Estimates for ideal, clean interfaces

Na(110)–rock salt-structured VC(001) interface by ML-estimated r2SCAN+rVV10 (remark: this method has passed no lab check, and failed one on pairs that react) -> work of separation 1.13 J m⁻²
I41/amd ScPO4(100) on Fm-3m K2SiF6(111) by ML-estimated r2SCAN+rVV10 -> work of separation 0.3 J m⁻²
Pm-3m TiRe(110) on P213 CoSi(111) by ML-estimated r2SCAN+rVV10 -> work of separation 4.9 J m⁻²
body-centered cubic Li(110) on tetragonal V₃B₂(100) by ML-estimated r2SCAN+rVV10 -> work of separation 2.45 J m⁻²
Mn5Si3-type Ti₅Si₃(101̄0) on cubic LaS(100) by ML-estimated r2SCAN+rVV10 -> work of separation 2.29 J m⁻²
hexagonal AlB₂(101̄2) on 3C-Ag(110) by ML-estimated r2SCAN+rVV10 -> work of separation 1.98 J m⁻²
rhombohedral BaSiF₆(112̄0) on rhombohedral RbDyO₂(0001) by ML-estimated r2SCAN+rVV10 -> work of separation 0.27 J m⁻²
CuZn(110) on N-ended Ta2N(0001) (ε-Fe2N structure) by ML-estimated r2SCAN+rVV10 (remark: this method has passed no lab check, and failed one on pairs that react) -> work of separation 1.84 J m⁻²